monoclinic La13Hf2B6Pd6N6Cl9 in Pm, no. 6 by ML-r2SCAN -> CIE L* 63.8
Ag3Zn3Al2 in C2/m by ML-r2SCAN -> CIE L* 88.0
orthorhombic AlPt5In2 in Pbam, no. 55 by ML-r2SCAN -> CIE L* 82.6
Pd4Ru5In in P4/mmm by ML-r2SCAN -> CIE L* 88.3
ScSeTl in P21 by ML-r2SCAN -> CIE L* 71.5
Ta63ReN64 in I4/mmm by ML-r2SCAN -> CIE L* 88.1
orthorhombic La3In18B2Ir8Au18 in Immm, no. 71 by ML-r2SCAN -> CIE L* 80.0
monoclinic PdAuY in C2/m, no. 12 by ML-r2SCAN -> CIE L* 71.9
GaZrSe2 in P-3m1 by ML-r2SCAN+rVV10 -> CIE L* 64.9
ScZr2Co3 in P4/mmm by ML-r2SCAN -> CIE L* 74.2
monoclinic Cu3Pd4Mg2 in C2/m, no. 12 by ML-r2SCAN -> CIE L* 81.5
tetragonal AlZnCo4U4 in P4/m, no. 83 by ML-r2SCAN -> CIE L* 81.2